V2Mo2O11 in R-3m was studied in ML-r2SCAN meta-GGA, where its ε_∞ (r2SCAN) equals 7.22.

Within ML-r2SCAN meta-GGA, Zn4Hf10O23F2 in C2 is found to have an optical permittivity ε_opt of 4.12.

LiLuO2 in P21/c was studied in ML-r2SCAN meta-GGA, where its optical permittivity ε_opt equals 3.47.

Within ML-HSE06 hybrid DFT, Ti3FeTe8H24 in Pmm2 is found to have an optical permittivity ε_opt of 5.46.

Within ML-r2SCAN and r2SCAN+rVV10, SrCa2As2 in P-3m1 is found to have an optical permittivity ε_opt of 6.41.

Within ML-HSE06 hybrid DFT, Zn3Al2S6 in R3 is found to have an optical permittivity ε_opt of 4.76.

Within ML-r2SCAN meta-GGA, K2Nb2ClO4F3 in Ama2 is found to have an optical permittivity ε_opt of 3.25.

Within ML-r2SCANh, MgBe2Te3 in Cc is found to have an optical permittivity ε_opt of 6.09.

PaVCl6 in C2/m was studied in ML-r2SCAN+U+rVV10 and HSE06, where its optical permittivity ε_opt equals 3.23.

Within ML-r2SCAN meta-GGA, Pr2Y2Mo3W3O24 in P1 is found to have an ε_∞ (r2SCAN) of 3.58.

Within ML-HSE06 hybrid DFT, C6H12CoN8O8 in P-1 is found to have an optical permittivity ε_opt of 2.77.

CaMg5Sb4 in P-3m1 was studied in ML-HSE06 hybrid DFT, where its optical permittivity ε_opt equals 10.0.

Ca2NiTeO6 in R-3m was studied in ML-HSE06 hybrid DFT, where its optical permittivity ε_opt equals 3.62.

La7AlP8 in F-43m was studied in ML-r2SCAN and r2SCAN+rVV10, where its optical permittivity ε_opt equals 11.4.

copper(II) nitrate (Cu(NO3)2) in C2 was studied in ML-HSE06 hybrid DFT, where its optical permittivity ε_opt equals 2.70.

Mo3Se4S2 in P-6m2 was studied in ML-r2SCAN and r2SCAN+rVV10, where its optical permittivity ε_opt equals 12.3.

Cr4SiS8 in F-43m was studied in ML-r2SCAN meta-GGA, where its ε_∞ (r2SCAN) equals 8.7.

MgZnNiF6 in P2/m was studied in ML-HSE06 hybrid DFT, where its optical permittivity ε_opt equals 2.21.

Al2P2O7F2 in P3 was studied in ML-r2SCAN meta-GGA, where its optical permittivity ε_opt equals 2.18.

KCaAs in Pnma was studied in ML-r2SCAN meta-GGA, where its ε_∞ (r2SCAN) equals 5.54.

Ca12Sb2As4O3 in P212121 was studied in ML-r2SCAN meta-GGA, where its ε_∞ (r2SCAN) equals 7.54.

Within ML-HSE06 hybrid DFT, K3BS3 in P21/m is found to have an optical permittivity ε_opt of 3.10.

Within ML-PBEsol+U, EuCrO4 in I41/a is found to have an optical permittivity ε_opt of 6.99.

SrVF6 in P-1 was studied in ML-HSE06 hybrid DFT, where its optical permittivity ε_opt equals 2.45.

BaMnF6 in C2/m was studied in ML-HSE06 hybrid DFT, where its optical permittivity ε_opt equals 2.61.

Within ML-r2SCAN and HSE06, MgCl2·4H2O in Pbcn is found to have an optical permittivity ε_opt of 2.30.

Within ML-HSE06 hybrid DFT, Ta2W2O11 in R-3m is found to have an optical permittivity ε_opt of 3.70.

Within ML-HSE06 hybrid DFT, cesium nickel fluoride (CsNiF3) in P63/mmc is found to have an optical permittivity ε_opt of 2.40.

TlLaTe2 in R-3m was studied in ML-r2SCAN and r2SCAN+rVV10, where its optical permittivity ε_opt equals 8.5.

ZnSiV2O8 in C2/c was studied in ML-HSE06 hybrid DFT, where its optical permittivity ε_opt equals 3.98.

Within ML-r2SCAN and r2SCAN+rVV10, K4Hf2(O2)F10 in C2/m is found to have an optical permittivity ε_opt of 2.18.

Within ML-r2SCAN meta-GGA, TlP4N7 in Pmn21 is found to have an ε_∞ (r2SCAN) of 4.60.